Estimated by a model fitted to DFT

formula; case; theory; association energy (energy cost of separating the pair) for (Al_Hf–Mn_i)^{3+} formed from Al_Hf^{-} + Mn_i^{4+} [eV]
baddeleyite-type HfO2; Mn–Al complex (Mn_i–Al_Hf); ML-DFT-HSE06; 2.39